compound	symmetry	system	method	antisite pair formation energy (nearby sites) [eV]
La$_{5}$Ni$_{2}$Zn$_{3}$	Cmcm	Zn–Ni antisite pair, charge: 0	ML-r2SCAN meta-GGA	0.34